Estimates, from a fitted model

# ML-estimated C_33 [GPa]; ML-estimated shear modulus [GPa]
F1 Ru1 Sc2 = 180 52
Mn0.7872Cd0.0328Al0.405Si0.775O3 = 300 91
O1 Sb2 Te2 = 51 18.3
BiS = 43 18.1
Ti0.57Al1.43 = 220 85
Mn0.05Fe0.95B1.97 = 310 114
BaMg(TiO3)2 = 180 74
Ca3 O5 Ti1 = 200 59
Sb0.06P0.94N0.927 = 120 46.3
SrBr0.1Cl0.9F = 71 26.1
C6 Pt1 = 290 85
Ca1 Cs2 O2 = 62 14.8
Ca0.9Sr0.1BrF (P4/nmm) = 40 21.8
La3LuMgH2Se8 = 90 27.3
TeSe2 = 78 14.0
Ba1 H2 Se2 = 30 8.8